| Compound | Space group | Theory | Remark | Result |
|---|---|---|---|---|
| β-Ga1.25Al0.75O3/β-Al1.25In0.5Ga0.25O3 interface, pseudomorphic on β-AlGaO3(001) | - | an ML model of a dielectric-dependent hybrid + spin-orbit coupling | this method failed a lab check | ΔEv (first layer relative to the second layer) -0.08 eV |
| VMnAl2 | F-43m, No. 216 | ML-r2SCAN meta-GGA | - | predicted E_gap 0.00 eV |